Approximate values: calculated results with some random noise added.

We consider a Ga–Cl defect pair (GaZr–ClO) in monoclinic zirconia (P2$_1$/c), for which the approximate HSE06 metastable (3+/2+) thermodynamic transition level above the valence band edge is 0.7 eV.
Within the approximate HSE06 approximation, the metastable (7+/6+) thermodynamic transition level above the valence band edge for a C–C defect pair (CO–CO) in HfZrO$_4$ (HZO) (Pc, alloy in an ordered configuration) (remark: the host may rearrange around C_O–C_O(+6); C_O–C_O(+6) may not be converged; a level of C_O–C_O may be missing) takes the value 0.6 eV.
Question: For a vacancy of O next to a vacancy of O in θ-Al2O3 (C2/m), what is the metastable (+/0) thermodynamic transition level above the valence band edge in approximate r²SCAN? Answer: 2.98 eV.
What does approximate HSE06 give for the metastable (5+/4+) thermodynamic transition level above the valence band edge of a Si–C defect pair (SiHf–CO) in polar orthorhombic hafnium oxide (Pca2$_1$)? about 1.13 eV.
